Formula, Space group, Case, Functional, Antisite pair formation energy (nearby sites) [eV]
Fe2CuAu, F-43m, "Au and Fe on each other's sites, charge: 0", ML-r2SCAN meta-GGA, 0.01
RuTa₃, "P4/nmm, no. 129", "Ru–Ta antisite pair, charge: 0", ML-r2SCAN meta-GGA, 0.96
BeSiAs₂, "I4̄2d, no. 122", "Be–Si antisite pair, charge: 0", ML-r2SCAN meta-GGA, 0.96
SnZnCu₂S₄, "Pmn2₁, no. 31", "Cu–Zn antisite pair, charge: 0", ML-r2SCAN meta-GGA, 0.17
ordered Ga₀.₂Al₀.₈Sb, "Imm2, no. 44", "Al–Ga antisite pair, charge: 0", ML-r2SCAN+rVV10, 0.00
MnMg₂, "I4/mmm, no. 139", "Mn–Mg antisite pair, charge: 0", ML-r2SCAN meta-GGA, 0.40
Pd₂Hf₃As, "P4₁32, no. 213", "Hf–Pd antisite pair, charge: 0", ML-r2SCAN meta-GGA, 1.69
GaZn₂AgTe₄, "P3₁21, no. 152", "Ga–Zn antisite pair, charge: 0", ML-r2SCAN+rVV10, 0.19
PdRhFe, "I4mm, no. 107", "Pd–Rh antisite pair, charge: 0", ML-r2SCAN meta-GGA, 0.03
CoFeAl₃Ac₃O₁₂, "P1̄, no. 2", "Al–Co antisite pair, charge: 0", ML-r2SCAN meta-GGA, 0.14
AlMg₃Ba₂, "R3̄m, no. 166", "Ba–Al antisite pair, charge: 0", ML-r2SCAN meta-GGA, 1.71
PtCoSb, "P6̄2m, no. 189", "Co–Pt antisite pair, charge: 0", ML-r2SCAN meta-GGA, 0.35
Ir₆MoBi₆O₂₀, "Cm, no. 8", "Bi–Mo antisite pair, charge: 0", ML-r2SCAN+U, 1.89
ordered Pd₂Sb₀.₅As₀.₅, "Cmc2₁, no. 36", "Pd–Sb antisite pair, charge: 0", ML-r2SCAN meta-GGA, 1.84
AgBe2BTe4, I-42m, "Ag and B on each other's sites, charge: 0", ML-r2SCAN+rVV10, 1.47
Rh₂Y, "Pnma, no. 62", "Y–Rh antisite pair, charge: 0", ML-r2SCAN meta-GGA, 2.56
Sn₃TeRu₆PbW₃, "P1̄, no. 2", "Sn–W antisite pair, charge: 0", ML-r2SCAN meta-GGA, 1.04
ordered Sn₀.₅Si₀.₅, "Pnma, no. 62", "Sn–Si antisite pair, charge: 0", ML-r2SCAN meta-GGA, 0.35
Zn₂Mn, "I4/mmm, no. 139", "Zn–Mn antisite pair, charge: 0", ML-r2SCAN meta-GGA, 0.36
Li2BaMo2O8, C2/c, "Ba and Mo on each other's sites, charge: 0", ML-r2SCAN meta-GGA, 6.10
Cd5Te4S, R3m, "S and Cd on each other's sites, charge: 0", ML-r2SCAN+rVV10, 3.86
La₆Sc₅Si₆Ni₂₁, "C2/m, no. 12", "Si–Ni antisite pair, charge: 0", ML-r2SCAN meta-GGA, 0.72
Sr₃P₄O₁₃, "P1̄, no. 2", "P–Sr antisite pair, charge: 0", ML-r2SCAN meta-GGA, 5.75
WAl₆O₁₂, "R3̄, no. 148", "Al–W antisite pair, charge: 0", ML-r2SCAN meta-GGA, 1.83